C2H4Tc2O2 in P21/c was studied in ML-r²SCAN+rVV10 shifted to the HSE06 gap, where its absorption coefficient at 589 nm from direct transitions equals 2 per μm.